Neural-network predictions for real and hypothetical materials (not first-principles results)

amorphous aluminum titanium zirconium oxide (Al0.46Ti0.42Zr0.12O1.77) by ML-r²SCAN+rVV10 (remark: a learned potential made the glass) → Young modulus 141 GPa
amorphous tantalum bismuth zirconium oxide (Ta0.67Bi0.17Zr0.16O2.25) by ML-r²SCAN+rVV10 (remark: a learned potential made the glass) → Young modulus 89 GPa
amorphous silicon calcium zinc oxide (Si0.65Ca0.27Zn0.08O1.65) by ML-r²SCAN+rVV10 (remark: a learned potential made the glass) → Young modulus 67 GPa
a-(B0.84La0.16)2O3 by ML-r²SCAN+rVV10 (remark: a learned potential made the glass) → Young modulus 54 GPa
amorphous C76Sc24 oxide by ML-r²SCAN+rVV10 (remark: a learned potential made the glass) → Young modulus 50.7 GPa
a-TaO3 (mass density 2.225 g cm⁻³) by ML-r²SCAN+rVV10 (remark: a learned potential made the glass) → Young modulus 96 GPa
amorphous hafnium niobium oxide (Hf0.58Nb0.42O2.21) by ML-r²SCAN+rVV10 (remark: a learned potential made the glass) → Young modulus 113 GPa
amorphous Ni86Zr14 by ML-r2SCAN (remark: a learned potential made the glass; the modulus is about 15% above a fully relaxed glass's) → Young modulus 124 GPa